Approximate values from a learned model for real and hypothetical materials (not simulated directly).

ML-r2SCAN+rVV10 gives a (20-21)-oriented hexagonal Cs4Gd2O5 surface (P6/mmm) an ionization potential of 2.22 eV.
ML-r2SCAN predicts that monoclinic BaGaVO5 (C2/c) has a static dielectric constant κ of 18.6.
ML-DD-r2SCANH gives monoclinic RbLiMgO2 (C2/m) a predicted band gap E_g of 6.73 eV.
ML-r2SCAN predicts that monoclinic LiV3O8 (C2/c) has an average electron effective mass of 2.29 m_0.
ML-r2SCAN gives tetragonal ZnAu4 (I4/m) an electrical resistivity at 300 K of 6.0 μΩ·cm.
ML-r2SCAN gives monoclinic Fe3Ga2(SeO3)6 (P21/c) (remark: without LO-TO splitting) a top zone-centre optical mode of 874 cm-1.
ML-r2SCAN with hybrid band edges gives Ta2O5 in contact with GaSb (remark: a learned potential made the glass; this method failed a lab check) a conduction band discontinuity (insulator relative to the semiconductor) of 1.28 eV.
ML-r2SCAN+rVV10 gives CuAu(101)/Sr-terminated SrMoO3(001) (remark: this method failed a lab check) an ideal work of separation (W_sep) of 1.31 J m-2.